Values estimated by a neural network for known or invented materials (not first-principles results):

At the ML-r2SCAN+U+rVV10 and HSE06 level, chromium(II) iodide in C2/m, no. 12 shows an α_el of 12.6 Å³ per formula unit.

According to ML-r2SCAN+U, CaLaMg4Fe2O11 in R-3m, no. 166 has a min(E_non-FM) − E_FM of 3 meV per magnetic atom.

According to ML-DFT-r2SCAN, Ba2Au3Mg6 in P-62m, no. 189 has an elastic stiffness constant C11 of 58 GPa.

According to ML-r2SCAN shifted to the HSE06 gap, Cs4AgCl5 in P3m1, no. 156 has a n(589 nm) of 1.64.

According to ML-r2SCAN with HSE06 band edges, Sc on Ca's site in CaSc2S4 in Pnma (remark: further charges may be stable) has a donor ionization energy (+/0) of 0.18 eV.

At the ML-r2SCAN+SOC level, Cs4Sr3Be12H2O18 in P21/c, no. 14 shows a valence-band spin-splitting constant of 0.0000 eV Å.

At the ML-r2SCAN+rVV10 level, K2Te5 in C2/m, no. 12 shows an elastic anisotropy index Aᵁ of 1.81.

At the ML-r2SCAN+rVV10 level, the (001) surface plane of Sn2Se5 in I4/m, no. 87 shows a direction-averaged surface stress (tensile positive) of 0.25 N/m.